These calculated values have been blurred a little, so none is exact

The Si_Zr-V_O complex in monoclinic ZrO2 was studied in approximate HSE06, where its ε(-1/-2) − E_V equals 4.58 eV.
The nearest-neighbour pair of Hf substituting for Al and one La atom in place of a host Al atom in corundum (Al2O3) was studied in approximate HSE06, where its pair binding energy (Hf_Al(+1) + La_Al(+1) → Hf_Al–La_Al(+2)) equals 0.29 eV.
Within approximate HSE06, Hf substituting for Ga immediately neighbouring N at a site normally held by O in β-Ga2O3 is found to have an energy gain upon Hf_Ga(+1) + N_O(+2) → Hf_Ga–N_O(+3) of -1.26 eV.
Si atom at an interstitial site with charge +4 in HfO2 (polar orthorhombic) was studied in approximate r2SCAN, where its migration energy (along [0 0 1]) equals 1.32 eV.